ML estimates for possibly hypothetical materials (not calculations)

With ML-DFT-r2SCAN, we obtain for BeGa5GeBAs8 (P-42m) a B_0 of 78 GPa. With ML-r2SCAN+rVV10 with HSE06 band edges, we obtain for AuZn(110) on top of Cu3AsS4(010) (remark: this method failed a lab check) an n-type barrier height of 0.39 eV. Calculations on the (332) face of KInAl2Te4 (I422) with ML-r2SCAN+rVV10 yield an ionization potential (IP) of 4.89 eV. With ML-HSE06 + SOC, we obtain for In0.1875Al0.125Ga0.6875Sb/In0.5Al0.5As0.5Sb0.5 on GaAs(001) (remark: this method failed a lab check) a VBO (first layer relative to the second layer) of 0.62 eV. With ML-HSE06 + SOC, we obtain for Zn0.0625Mg0.9375S0.5625Se0.4375/AlAs0.3125Sb0.6875 on AlP0.25Sb0.75(110) (remark: this method failed a lab check) a VBO (first layer relative to the second layer) of -2.14 eV. Calculations on Nb3SeI3Br4 (P3m1) with ML-rev-vdW-DF2 yield a formation enthalpy of -0.83 eV atom⁻¹. With ML-DFT-r2SCAN, we obtain for Cu2PtGa (Pmmn) an ω_p of 6.78 eV. With ML-r2SCAN+U+rVV10, we obtain for the (10-10) surface of WO3 (P63/m) an ionization potential (IP) of 8.83 eV. Calculations on glassy 41.8Nb2O5·58.2SnO2 with ML-r2SCAN+rVV10 (remark: a learned potential made the glass) yield a formation energy of -2.43 eV atom⁻¹. With ML-DFT-r2SCAN, we obtain for Rb2MgH4 (I41/acd) a conduction-band effective mass of 0.58 mₑ. Calculations on a film of CoAl(110) on TiAl-terminated antiperovskite-type Ti3AlN(111) with ML-r2SCAN+rVV10 (remark: this method failed a lab check) yield an ideal work of separation (W_sep) of 4.61 J m-2. Calculations on β-Al0.5In0.25Ga1.25O3/β-Al1.5In0.5O3 on β-AlIn0.25Ga0.75O3(010) with an ML model of a dielectric-dependent hybrid + SOC (remark: this method failed a lab check) yield a CBO (second layer relative to the first layer) of 0.58 eV.